This document contains no calculations or measurements, only machine-learned estimates of what each named method would give. Some random noise has been added.

[ML-estimated r2SCAN+rVV10] The relaxed work of separation for the Ga(010)/WSi-ended W5Si3-type W5Si3(110) interface with an amount of S equivalent to 1.00 ML (remark: this method has passed no lab check, and failed one on pairs that react) is 1.2 J/m².
In the case of ReB2(11-20) (rhenium diboride structure) coated with TiN(001), with 13.4 atoms/nm² of S at the boundary (remark: this method has passed no lab check, and failed one on pairs that react), the relaxed adhesion energy (work per area to split the interface, minimized over which surface keeps the impurity) from ML-estimated r2SCAN+rVV10 is 0.6 J/m².
The ML-estimated r2SCAN+rVV10 prediction for the film-substrate work of separation (including relaxation, with the impurity remaining on the surface where it is more stable) of an overlayer of Mo(110) on TiN(110) (rock salt structure) with 7.3 atoms/nm² of B at the buried interface (remark: this method has passed no lab check, and failed one on pairs that react) is about 3.91 J/m².
The ML-estimated r2SCAN film-substrate work of separation (including relaxation, with the impurity remaining on the surface where it is more stable) for Cu(001) deposited over 1.2e15 Zr atoms per square centimetre on MnP-type NiSi(011) (remark: not checked against measurements) is 3.3 J/m2.
When CuAu(101) in contact with FeB-type TiSi(210) across an interface containing F impurities at 4.8e14 cm⁻² (remark: not checked against measurements) is treated with ML-estimated r2SCAN, the relaxed work of separation (cost per unit area of detaching the film, with the impurity on the more favourable face) is 0.7 J/m².
Next is a layer of Cu(001) on a substrate of B-ended TaB2(0001) (aluminium diboride structure) with 9.8e14 atoms/cm² of Cl sandwiched between them (remark: this method has passed no lab check, and failed one on pairs that react), where ML-estimated r2SCAN+rVV10 puts the relaxed work of separation at 0.5 J/m².
Using ML-estimated r2SCAN+rVV10, we find that the film-substrate work of separation (including relaxation, with the impurity remaining on the surface where it is more stable) for TiN(001) bonded to Al-ended 211 MAX-type Ti2AlC(0001) with Si at 13.5 atoms per nm² in between (remark: this method has passed no lab check, and failed one on pairs that react) is about 1.2 J/m².
What does ML-estimated r2SCAN+rVV10 give for the work of separation of Ni(111) on β-gallia-type Al2O3(100) with an amount of F equivalent to 1/3 ML trapped beneath the film (remark: this method failed a lab check: a work of adhesion's change between two substrates)? about 0.5 J/m2.
Q: What is the ML-estimated r2SCAN relaxed separation energy per unit area for Pt(001)/Hf-ended orthorhombic perovskite-type SrHfO3(010) with 12.0 Zr atoms per square nanometre between film and substrate (remark: not checked against measurements)? A: about 1.8 J/m².
Based on ML-estimated r2SCAN, the relaxed film-substrate work of separation for Al(111)/TiSi-ended Ti5Si3(0001) (Mn5Si3 structure) with C at 4.2 atoms per nm² between film and substrate (remark: not checked against measurements) is estimated at 2.8 J/m2.
